Q: What does ML-DFT-r2SCAN give for SrNiCuSi [R3m, rhombohedral]?
A: The bulk modulus is 80 GPa.

Q: What does ML-r2SCAN+rVV10 give for melt-quenched amorphous Sn-Ge-Zn-O (cation ratio Sn:Ge:Zn = 42:30:28) (remark: a learned potential made the glass)?
A: The density is 5.70 g/cm³.

Q: What does ML-DFT-r2SCAN give for K9Li5P4SeO16 [P4/nmm, tetragonal]?
A: The static dielectric constant is 8.2.

Task: estimate the ML-DFT-r2SCAN result for PdGa5 on Ga2AsSb(110).
Answer: interface energy 0.45 J/m²

Task: estimate the ML-DFT-r2SCAN result for Y2Ga9Ge7 [P-3m1, trigonal].
Answer: plasma energy in r2SCAN 3.46 eV

Task: estimate the ML-r2SCAN+rVV10 with HSE06 band edges result for La2SiO5(10-1) deposited on BaS(100).
Answer: valence offset (film less substrate) -1.64 eV

Task: estimate the ML-r2SCAN+rVV10 result for melt-quenched amorphous bismuth-boron-oxygen-hydrogen (44 at.% Bi, 23 at.% B, 7 at.% O and 26 at.% H, ρ = 1.752 g/cm³) (remark: a learned potential made the glass).
Answer: formation energy -0.13 eV/atom

Q: What does ML-DFT-r2SCAN give for TeNi2As2 [P4/nmm, tetragonal]?
A: The formation energy is -0.16 eV/atom.

Q: What does ML-r2SCAN+rVV10 with HSE06 band edges give for cubic CdSe(110) deposited on RbF(100)?
A: The valence offset (film less substrate) is 3.18 eV.

Task: estimate the ML-r2SCAN+rVV10 with HSE06 band edges result for phosphorus-site carbon (CP) in Sr3AlP3 [Cmce, orthorhombic] (growth conditions most conducive to defect formation) (remark: further charges may be stable).
Answer: formation energy with Fermi level in mid gap 1.76 eV

Task: estimate the ML-r2SCAN+U result for Tl3Hg2H7 [I4/mmm, tetragonal].
Answer: predicted band gap 1.17 eV

Task: estimate the ML-DFT-r2SCAN result for CaMn4GePd7Au7 [R-3m, rhombohedral].
Answer: predicted band gap 0.00 eV

Q: What does ML-DD-RSH-CAM give for the hydrogen interstitial (H_i) in K3NbSe4 [Pnma, orthorhombic] (remark: further charges may be stable)?
A: The transition level above valence band (+1/0) is 1.97 eV.

Task: estimate the ML-r2SCAN+rVV10 with HSE06 band edges result for Ba2MgWO6(100) deposited on rhombohedral MoS2(0001).
Answer: valence offset (film less substrate) -0.74 eV

Task: estimate the ML-DFT-r2SCAN result for Al and Ti on each other's sites in TiAl [P4/nmm] (charge: 0).
Answer: energy to exchange two nearby atoms 1.20 eV

Q: What does ML-DFT-r2SCAN give for the dilute limit of W doping in Hf [P63/mmc, hexagonal]?
A: The heat of solution from its element is 1.38 eV.